Machine-learning estimates, not calculations

gallium mononitride (GaN) (#186), chlorine–vacancy pair moving on the nitrogen sublattice, wurtzite, triply positive / ML-estimated r2SCAN / migration barrier 3.93 eV
hafnium(IV) oxide (HfO2) (#14), selenium–vacancy pair moving on the oxygen sublattice, monoclinic, net charge 0 / surrogate r2SCAN / migration barrier 3.13 eV
germanium(IV) oxide (GeO2) (#136), interstitial lanthanum (La_i) diffusion, rutile, triply positive / ML-estimated r2SCAN / migration barrier 1.49 eV
gallium sesquioxide (Ga2O3) (#12), lithium–vacancy pair moving on the gallium sublattice, β-phase, net charge -5 / ML-predicted r2SCAN / migration barrier 1.71 eV
disilicon dinitride oxide (Si2N2O) (#36), interstitial silver (Ag_i) diffusion, orthorhombic, doubly positive / ML-HSE06 / migration barrier 0.68 eV
gold (Au) (#225), interstitial helium (He_i) diffusion, fcc / surrogate r2SCAN / migration barrier 0.17 eV
CaF2 (Fm-3m), Ga migration by the interstitial mechanism, fluorite-type, charge +3 / ML-HSE06 / migration barrier 1.93 eV
zirconium(IV) oxide (ZrO2) (#137), interstitial molybdenum (Mo_i) diffusion, tetragonal, net charge +4 / estimated r2SCAN / migration barrier 2.56 eV
SiC (P63mc), vanadium migration by the vacancy mechanism, 4H, on Si's site, paired with a vacancy of Si, charge -1 / ML-estimated HSE06 / migration barrier 4.79 eV
zinc monosulfide (ZnS) (#216), interstitial tantalum (Ta_i) diffusion, zinc-blende, net charge 0 / ML-r2SCAN / migration barrier 1.15 eV
nickel disilicide (NiSi2) (#225), arsenic–vacancy pair moving on the nickel sublattice, fluorite-type / ML-r2SCAN / migration barrier 3.16 eV
titanium(III) nitride (TiN) (#225), nickel–vacancy pair moving on the nitrogen sublattice, rock-salt / ML-r2SCAN / migration barrier 3.54 eV
aluminium arsenide (AlAs) (#216), interstitial nitrogen (N_i) diffusion, zinc-blende, triply negative / surrogate r2SCAN / migration barrier 1.77 eV
YF3 (Pnma), Cr migration by the interstitial mechanism, orthorhombic, charge 0 / ML-r2SCAN / migration barrier 1 eV
Y2O3 (Ia-3), Ar migration by the interstitial mechanism, bixbyite, charge 0 / estimated HSE06 / migration barrier 1.68 eV
yttrium aluminium garnet (Y3Al5O12) (#230), interstitial arsenic (As_i) diffusion, garnet, singly negative / ML-HSE06 / migration barrier 0.71 eV